Values estimated by a neural network for known or invented materials (not calculations):

With ML-r²SCAN+rVV10, we obtain for P6/mmm MgB2(10-11) on Fm-3m BaTe(100) a shortest interatomic distance across the interface of 2.5 Å.

With ML-r²SCAN+rVV10, we obtain for the RbF(100) (Fm$\bar{3}$m)/InGaP$_{2}$(100) (P$\bar{4}$m2) [zincblende (110)] interface a shortest interatomic distance across the interface of 2.1 Å.